Estimates, from a fitted model

# ML-estimated unit-cell parameter c [Å]; ML-estimated bulk modulus [GPa]; ML-estimated formation enthalpy [eV/atom]; ML-estimated nanoindentation hardness [HV]; ML-estimated Debye temperature [K]
Co$_{4}$Zr$_{2}$As$_{3}$ [P$\bar{6}$2m], 4.15 160 -0.70 884 386
Al$_{6}$Tb$_{2}$Ge$_{4}$S [R$\bar{3}$m], 29.9 75 -0.57 409 332
CeAuSe [P63/mmc], 10.3 73 -1.40 306 202
Co$_{0.3}$Fe$_{3}$Sn$_{0.7}$ [P6$_{3}$/mmc], 5.6 130 -0.02 446 330
AuYbBa$_{3}$O$_{6}$ [R$\bar{3}$c], 11.8 100 -2.66 596 287
GaCoTb$_{3}$Se$_{7}$ [P6$_{3}$], 5.8 60 -1.50 413 236
RhGdN$_{4}$ [I4$_{1}$/amd], 7.6 180 -0.41 1217 436
TaCsO$_{2}$ [P6$_{3}$/mmc], 12.6 120 -2.28 884 302